Machine-learning estimates for materials that may not exist (not calculations)

NiPSe<sub>4</sub> (C2/m, monoclinic)
functional: ML-r²SCAN+rVV10
slope of ln(magnetic moment) vs. ln(volume): 1.41

AuPd<sub>2</sub>Al<sub>4</sub> (R-3m, rhombohedral)
functional: ML-r2SCAN
bulk modulus: 135 GPa

anti-rutile-structured Ti<sub>2</sub>N(110)–RuAl(110) interface
functional: ML-r²SCAN+rVV10
interfacial distance: 1.77 Å

La<sub>4</sub>AsSe<sub>3</sub> (I4/mmm, tetragonal)
functional: ML-r²SCAN+rVV10
bulk modulus: 75 GPa